Estimated by a model fitted to DFT

Compound; Symmetry; Case; Method; Remark; Result
tetragonal SrTiO3; -; complex of substitutional C on the Sr site and substitutional Fe on the Ti site at nearest-neighbour separation; surrogate HSE06; shallow levels aren't counted; ε(+3/+2) − E_V 0.74 eV
β-Si3N4; P63/m; nearest-neighbor pair of O on the N site and Lu replacing a Si atom; surrogate HSE06; shallow levels aren't counted; -2/-4 charge-state transition energy above the VBM 5.61 eV
Si-I; -; Pd on Si's site next to interstitial F; surrogate HSE06; shallow levels aren't counted; 0/-1 ionization level above the VBM 0.87 eV
3C-SiC; -; Pd_C-Cl_i pair; ML-predicted HSE06; shallow levels aren't counted; 0/-1 level, VBM-referenced 1.65 eV
fluorite CeO2; -; Si-on-Ce substitution as a nearest neighbour of the O vacancy; ML-predicted HSE06; shallow levels aren't counted; transition level above valence band (+3/+2) 0.59 eV
rock-salt MgO; -; Sn at a site normally held by Mg paired with Sc occupying one Mg site at nearest-neighbour distance; surrogate HSE06; shallow levels aren't counted; ε(+3/+1) − E_V 4.02 eV
monoclinic ZrO2; -; Cr_i interstitial beside a fluorine atom occupying an oxygen site; estimated HSE06; shallow levels aren't counted; transition level for +2/+1 relative to the VBM 3.67 eV
rutile GeO2; P42/mnm; nearest-neighbor pair of an extra, interstitial hydrogen atom and interstitial copper; ML-estimated HSE06; shallow levels aren't counted; transition level above valence band (+2/+1) 3.27 eV
C; Fd-3m; complex of Ag substituting for C and interstitial Mn; ML-predicted HSE06; shallow levels aren't counted; energy of the +2/+1 transition above the valence band top 0.54 eV
anatase TiO2; -; Ga at a Ti site paired with Y on the Ti site; ML-HSE06; shallow levels aren't counted; -1/-2 charge-state transition energy above the VBM 1.23 eV
bixbyite In2O3; -; interstitial Cr atom immediately neighbouring the Mg-on-In substitution; estimated HSE06; shallow levels aren't counted; ε(+2/+1) referenced to the valence band edge 1.84 eV
α-Al2O3; -; Be_Al-C_Al pair; surrogate HSE06; shallow levels aren't counted; ε(-4/-5) referenced to the valence band edge 7.71 eV